At the ML-r²SCAN level, Ru3SrSb3 [No. 176] shows a ρ(300 K) of 112 μΩ·cm.
According to ML-r²SCAN with hybrid band edges, a HoTaO4/SiGe3 stack (remark: a learned potential made the glass; this method failed a lab check; 4f levels left out) has a conduction band offset (HoTaO4 relative to SiGe3) of 1.92 eV.
According to ML-r²SCAN+rVV10, a-Ge39Ga10Te29S22 (remark: a learned potential made the glass) has a formation energy of -0.14 eV per atom.
According to ML-r²SCAN+rVV10, BiCuCrSeO6 [No. 99] has a bulk modulus B of 83 GPa.
At the ML-HSE06 + spin-orbit coupling level, the ZnTe–GaAs heterointerface, coherently strained to (001)-oriented GaAs (remark: this method failed a lab check) shows a conduction band offset (GaAs relative to ZnTe) of -0.65 eV.
According to ML-r²SCAN, CaGe on N-terminated diamond(111) has an areal energy density of the interface of 3.68 J/m2.
According to ML-r²SCAN, Cu4Fe7Ga7Sr6 [No. 3] has an E_form of -0.16 eV per atom.
At the ML-DD-RSH-CAM level, Sc at the Y position (Sc_Y) in yttrium pyrosilicate (Y2Si2O7) [No. 12] (remark: further charges may be stable) shows an E(0/−1) - E_VBM of 7.46 eV.
According to ML-r²SCAN, Mn2Ga2O5 (100) [No. 5] has a surface energy σ of 1.01 J/m2.
According to ML-r²SCAN, Zn3Au6Sr2 [No. 167] has a Drude plasma energy ħΩ_p of 4.14 eV.
At the ML-HSE06 + spin-orbit coupling level, the In0.875Ga0.125As0.375P0.625–AlP heterointerface, coherently strained to (110)-oriented GaAs (remark: this method failed a lab check) shows a conduction band offset (AlP relative to In0.875Ga0.125As0.375P0.625) of 0.11 eV.
According to ML-r²SCAN+rVV10, LuSe3 in bilayer form (remark: this method failed a lab check) has a work of separation of 0.385 J/m2.
At the ML-r²SCAN level, In3Zr5 (0001) [No. 193] shows a work function Φ of 3.45 eV.
According to ML-r²SCAN with HSE06 band edges, AuGa2/F-terminated diamond(110) (remark: this method failed a lab check) has an n-type barrier height of 0.75 eV.
At the ML-r²SCAN level, Ru3Al on amorphous ZrO2 (remark: a learned potential made the glass; this method failed a lab check) shows a metal gate effective work function of 4.30 eV.
According to ML-r²SCAN+rVV10, the Tm_Po–Po_Tm double antisite in BiTmPo3 [No. 160] (charge: 0) has a site-exchange energy for two neighboring atoms of 3.76 eV.